Approximate values from a learned model for possibly hypothetical materials (not calculations):

monoclinic C7H7CuIBrO2 (P2_1/c); ML-HSE06; predicted VBM–CBM gap 2.71 eV
C6O3N6 (P212121); ML-G0W0 with spin-orbit coupling; predicted VBM–CBM gap 6.60 eV
trigonal Sr3MnPu2O9 (P-3m1); ML-HSE06; predicted VBM–CBM gap 1.78 eV
triclinic Y2WN4 (P-1); ML-HSE06; predicted VBM–CBM gap 2.92 eV
monoclinic CdSiAg2TeSeS2 (C2); ML-evGW0; predicted VBM–CBM gap 1.92 eV
Rb2Ba2NaI7 (P2/m); ML-HSE06; predicted VBM–CBM gap 4.55 eV
TlBa2NbO6 (I4/m); ML-G0W0 with spin-orbit coupling; predicted VBM–CBM gap 3.83 eV
monoclinic PtTe16Se7O56 (Pm); ML-HSE06; predicted VBM–CBM gap 2.73 eV